props['CaNa2SiS4']['ML-estimated bandgap'] = '4.09 eV'
props['Sb2S0.71O2.29']['ML-estimated bandgap'] = '3.02 eV'
props['CsTe0.9Ge0.1Br3']['ML-estimated bandgap'] = '2.25 eV'
props['MgPrPO']['ML-estimated bandgap'] = '2.47 eV'
props['zinc indium sulfide (Zn0.89In0.11S)']['ML-estimated bandgap'] = '3.15 eV'
props['C0.6566B0.0134S2']['ML-estimated bandgap'] = '2.67 eV'
props['SrTeMo2S9']['ML-estimated bandgap'] = '1.82 eV'
props['magnesium phosphide (Mg5P8)']['ML-estimated bandgap'] = '1.82 eV'
props['CsPbBr2.82Cl0.18']['ML-estimated bandgap'] = '1.53 eV'